Surrogate-model predictions (not calculations):

## Li2SiIn (F-43m, no. 216)
ML-r2SCAN meta-GGA results
electron-phonon resistivity at 300 K: 16.0 micro-ohm cm

## PdGe2 (Pa-3)
ML-r2SCAN meta-GGA results
electron-phonon resistivity at 300 K: 31.3 micro-ohm cm